ML-HSEsol predicts that C8H20AlNO (space group P-1) has a predicted fundamental gap including spin–orbit effects of 6.06 eV.
ML-r2SCAN+rVV10 shifted to the HSE06 gap predicts that Sr4OI6 (space group P6_3mc, #186) has a zero-frequency electronic refractive index of 2.00.
ML-r2SCAN+rVV10 predicts that La2RuAgSb4 (space group P-4m2) has a dielectric loss factor ε″ at 633 nm wavelength of 12.6.
ML-DFT (r2SCAN) predicts that PdY2GeSi (space group C2/m, #12) has an ε″ (interband, 1.5 eV) of 17.1.
ML-DFT (r2SCAN) predicts that ZnV2Mg6Lu2O15 (space group P-3m1, #164) has a conduction-band effective mass along c of 9.0 m_0.
ML-r2SCAN+rVV10 gives Y3ScFe2S8 (space group Imm2) a largest spin magnetic moment in an atom-centered sphere of 3.35 μB.
ML-DFT (r2SCAN) predicts that Ta3TiIn2Si2 (space group R3m) has a reflectance at 650 nm of 50.1 %.
ML-HSE06+D3 gives sodium iridium selenide (NaIrSe2) (space group P-3m1, #164) a mass density of 8.10 g/cc.
ML-DFT (r2SCAN) gives Co28Eu14Ba4Ge8B21P (space group F-43m, #216) a FM stabilisation energy against the most favourable competing order of -5 meV per magnetic atom.
ML-DFT (r2SCAN) gives copper manganese sulfide (CuMn4S8) (space group F-43m, #216) a solar absorptance α_s (opaque) of 59.5 %.
ML-r2SCAN+rVV10 shifted to the HSE06 gap gives N22H4F8O2 (space group P-1, #2) a birefringence (λ = 589 nm) of 0.39.
ML-DFT (r2SCAN) gives the La-Zn-Sn-Pd compound La2Zn27Sn6Pd3 (space group P4_2mc, #105) an rms electron group velocity at E_F of 6.13 ×10⁵ m/s.